According to ML-DFT (r2SCAN), Sr2Rh5AlSi2 [P4/mbm] has an imaginary part of the interband dielectric function at 0.5 eV of 49.
At the ML-DFT (r2SCAN) level, AuGa$_{8}$Zn$_{2}$ [C2/m, no. 12] shows an imaginary part of the interband dielectric function at 0.5 eV of 125.
At the ML-DFT (r2SCAN) level, CaLaPt$_{10}$ [Pmmm, no. 47] shows an imaginary part of the interband dielectric function at 0.5 eV of 72.
According to ML-DFT (r2SCAN), AsCaCu$_{2}$Rh$_{3}$ [F$\bar{4}$3m, no. 216] has an imaginary part of the interband dielectric function at 0.5 eV of 47.
At the ML-DFT (r2SCAN) level, Pd$_{6}$ScZn$_{5}$ [Cmmm, no. 65] shows an imaginary part of the interband dielectric function at 0.5 eV of 54.
At the ML-DFT (r2SCAN) level, NiIrP [P4/nmm] shows an imaginary part of the interband dielectric function at 0.5 eV of 16.4.
According to ML-r2SCAN+rVV10, O$_{2}$RhZn$_{4}$ [Cmcm, no. 63] has an imaginary part of the interband dielectric function at 0.5 eV of 12.2.
According to ML-DFT (r2SCAN), Au$_{5}$GaSr$_{4}$ [P4/mmm, no. 123] has an imaginary part of the interband dielectric function at 0.5 eV of 61.
According to ML-DFT (r2SCAN), AlAuNi$_{4}$Sn$_{12}$Ta [P4mm, no. 99] has an imaginary part of the interband dielectric function at 0.5 eV of 93.
According to ML-DFT (r2SCAN), Bi$_{14}$LiY$_{2}$Zn [P3m1, no. 156] has an imaginary part of the interband dielectric function at 0.5 eV of 93.
According to ML-DFT (r2SCAN), BaNi$_{5}$Ti$_{4}$ [Pc, no. 7] has an imaginary part of the interband dielectric function at 0.5 eV of 73.
At the ML-DFT (r2SCAN) level, Dy$_{3}$MgPd$_{2}$ [P4/mmm, no. 123] shows an imaginary part of the interband dielectric function at 0.5 eV of 58.